Rough figures, taken from calculations and perturbed at random

Within approximate DFT-HSE06, an Al substitutional on Si complexed with O at an interstitial site in 4H-silicon carbide [P6_3mc, No. 186] is found to have an E_bind (positive means attraction) for Fermi energy at the valence band edge of 1.7 eV.
W on Hf's site next to a vacancy of O in monoclinic HfO2 [P21/c] was studied in approximate DFT-HSE06, where its E_bind (positive means attraction) for Fermi energy at mid-gap equals -0.28 eV.